Estimates from a network trained on simulations for known or invented materials (not simulated directly)

With ML-r2SCAN+rVV10 and r2SCAN, we obtain for Ge4Te2SeS (Pmc2_1) a stiffness coefficient c$_{12}$ of 24 GPa. Calculations on AlF$_{7}$Sn$_{2}$ (C2) with ML-r2SCAN+rVV10 yield a stiffness coefficient c$_{12}$ of 21 GPa. With ML-r2SCAN+rVV10, we obtain for Mg2Tl3ZnGa3Te6S6 (P-1) a stiffness coefficient c$_{12}$ of 20 GPa. With ML-r2SCAN+rVV10, we obtain for Tm4Sc2P2SeS3 (Cm) a stiffness coefficient c$_{12}$ of 42 GPa. With ML-r2SCAN, we obtain for Mn3In (I4/mmm) a stiffness coefficient c$_{12}$ of 59 GPa. With ML-r2SCAN+U, we obtain for GeO$_{7}$PdV$_{2}$ (P1) a stiffness coefficient c$_{12}$ of 105 GPa. With ML-r2SCAN, we obtain for BeGeP$_{2}$ (P$\bar{4}$m2) a stiffness coefficient c$_{12}$ of 29 GPa. Calculations on mercury plutonium selenide (Hg$_{2}$PuSe$_{4}$) (I$\bar{4}$) with ML-r2SCAN+rVV10 yield a stiffness coefficient c$_{12}$ of 31 GPa. Calculations on copper calcium gallium arsenide (Cu$_{2}$CaGa$_{2}$As$_{4}$) (C2/m) with ML-r2SCAN+rVV10 yield a stiffness coefficient c$_{12}$ of 40 GPa. With ML-r2SCAN, we obtain for Ni3PtO (Pm-3m) a stiffness coefficient c$_{12}$ of 147 GPa. Calculations on GeHfO$_{11}$PdV$_{4}$ (P$\bar{1}$) with ML-r2SCAN+U yield a stiffness coefficient c$_{12}$ of 140 GPa. Calculations on Al$_{9}$Cu$_{6}$Ga$_{2}$Pt$_{3}$Rh$_{6}$Zr$_{9}$ (Amm2) with ML-r2SCAN yield a stiffness coefficient c$_{12}$ of 127 GPa. Calculations on barium carbide (Ba$_{2}$C) (Fm$\bar{3}$m) with ML-r2SCAN yield a stiffness coefficient c$_{12}$ of 14 GPa. Calculations on Ca$_{3}$SeTe$_{2}$ (Cc) with ML-r2SCAN+rVV10 yield a stiffness coefficient c$_{12}$ of 24 GPa. Calculations on Ba3OSeS (P2_1/m) with ML-r2SCAN+rVV10 yield a stiffness coefficient c$_{12}$ of 26 GPa. With ML-r2SCAN, we obtain for intermetallic Y$_{3}$Cu$_{4}$In$_{2}$ (C2/m) a stiffness coefficient c$_{12}$ of 61 GPa. With ML-r2SCAN, we obtain for intermetallic Y$_{2}$Rh$_{5}$Zn$_{5}$ (Pmmm) a stiffness coefficient c$_{12}$ of 97 GPa. With ML-r2SCAN+U, we obtain for lithium manganate(V) (Li$_{3}$MnO$_{4}$) (Pnma) a stiffness coefficient c$_{12}$ of 48 GPa. With ML-r2SCAN, we obtain for intermetallic SmGdGa$_{6}$Cu$_{2}$ (C2) a stiffness coefficient c$_{12}$ of 58 GPa. With ML-r2SCAN, we obtain for Hf2SnC (P63/mmc) a stiffness coefficient c$_{12}$ of 79 GPa. Calculations on gallium tin antimonide (GaSnSb) (R$\bar{3}$m) with ML-r2SCAN+rVV10 yield a stiffness coefficient c$_{12}$ of 31 GPa. Calculations on Ta5V3Fe2MoRh (Cmcm) with ML-r2SCAN yield a stiffness coefficient c$_{12}$ of 143 GPa. Calculations on intermetallic Zn$_{2}$Tl$_{3}$Mg$_{2}$ (C2/m) with ML-r2SCAN yield a stiffness coefficient c$_{12}$ of 35 GPa. With ML-r2SCAN, we obtain for titanium nitride (Ti$_{4}$N$_{5}$) (P$\bar{1}$) a stiffness coefficient c$_{12}$ of 134 GPa.